ML estimates for possibly hypothetical materials.

RbCaAlGeO5 [P21] / ML-r2SCAN / modulus of rigidity (G): 33.7 GPa
MoGa5 [R-3c], (10-11) surface / ML-r2SCAN / WF: 4.33 eV
AsOBr [C2, no. 5], (001) surface / ML-r2SCAN+rVV10 / ionization energy: 6.57 eV
SnBi [F-43m, no. 216], (110) surface / ML-RPBE / WF: 4.03 eV
a-Sb<sub>55</sub>Se<sub>42</sub>P<sub>3</sub> / ML-r2SCAN with HSE06's shift (remark: a learned potential made the glass; this method failed a lab check) / predicted Tauc gap: 0.62 eV
AgBi<sub>3</sub>O<sub>5</sub> [C2/m, no. 12], (001) surface, from the bulk band edges / ML-r2SCAN / ionization energy: 4.78 eV
TaV<sub>2</sub>/InGaP<sub>2</sub>(110) / ML-r2SCAN / γ<sub>int</sub>: -0.19 J m-2
SnSbTe3 [P21/m] / ML-HSE06 / predicted band gap E<sub>g</sub>: 0.00 eV
ZnAl<sub>10</sub>O<sub>16</sub> [R3m, no. 160], cerium incorporated on the zinc sublattice, in the growth that favours it most / ML-r2SCAN with HSE06 band edges (remark: further charges may be stable) / defect formation energy E^f for a mid-gap Fermi level: 1.97 eV
Ti<sub>69</sub>In<sub>21</sub>Si<sub>10</sub> amorphous alloy / ML-r2SCAN+rVV10 (remark: a learned potential made the glass) / density (d): 5.32 g/cm³
amorphous Si57Y32Al11 oxynitride with 30% N / ML-r2SCAN (remark: a learned potential made the glass) / predicted band gap E<sub>g</sub> including band-tail states: 3.63 eV
Ag<sub>2</sub>Te<sub>2</sub>Se<sub>5</sub>O<sub>12</sub> [P1, no. 1] / ML-r2SCAN (remark: without LO-TO splitting) / highest optical phonon frequency at Γ: 838 cm^-1
WN(10-10) (P-6m2) on Cu<sub>2</sub>CdSiTe<sub>4</sub>(110) (I-42m) / ML-r2SCAN+rVV10 (remark: this method failed a lab check) / interface separation energy: 0.54 J m-2
a-Te<sub>48</sub>P<sub>27</sub>Sn<sub>15</sub>Ge<sub>10</sub> / ML-r2SCAN with HSE06's shift (remark: a learned potential made the glass; this method failed a lab check) / predicted Tauc gap: 0.43 eV
Na2ThSe3 [C2/m] / ML-HSE06 / predicted band gap E<sub>g</sub>: 3.21 eV
Ca<sub>3</sub>Y<sub>5</sub>Ag<sub>3</sub>Sb<sub>8</sub> [R3, no. 146] / ML-r2SCAN (remark: without LO-TO splitting) / highest optical phonon frequency at Γ: 193 cm^-1